ML estimates (not calculations).

| Compound | Method | Result |
|---|---|---|
| AlAs(110)/Cu2CdSnTe4(101) interface | ML-r2SCAN+rVV10 with HSE06 band edges | hole barrier from AlAs into Cu2CdSnTe4 -0.66 eV |
| P63/mmc InGaO3(0001) on R-3m RbYS2(10-14) | ML-r2SCAN+rVV10 with HSE06 band edges | hole barrier from InGaO3 into RbYS2 -2.24 eV |